Machine-learning estimates, not calculations

| Compound | Space group | System | Theory | Migration barrier [eV] |
|---|---|---|---|---|
| SiC | P63mc | N migration by the vacancy mechanism, 4H, on C's site, paired with a vacancy of C, charge 0 | ML-r2SCAN | 4.05 |
| tetragonal O₂Zr | - | migration of the Cl_O–Va_O pair, 3+ charge state | estimated HSE06 | 2.03 |
| CdTe | F-43m | Y migration by the vacancy mechanism, zinc-blende, on Cd's site, paired with a vacancy of Cd, charge -1 | estimated r2SCAN | 1.24 |
| InP (indium phosphide) | - | interstitial germanium diffusion, neutral charge state | ML-estimated HSE06 | 0.89 |
| corundum Al₂O₃ | - | migration of the Nb_Al–Va_Al pair, 1- charge state | estimated r2SCAN | 2.83 |
| fluorite-type CaF₂ | - | interstitial sulfur diffusion, neutral charge state | estimated r2SCAN | 0.62 |
| Ga2O3 | C2/m | vanadium migration by the interstitial mechanism, β-phase, charge +4 | estimated r2SCAN | 0.97 |
| HfO2 | Pca21 | P migration by the interstitial mechanism, polar orthorhombic, charge +3 | ML-predicted HSE06 | 1.55 |
| zincblende AsB | - | interstitial nickel diffusion, 2+ charge state | ML-estimated HSE06 | 1.94 |
| diamond-cubic C | - | interstitial iron diffusion, 2+ charge state | ML-r2SCAN | 1.86 |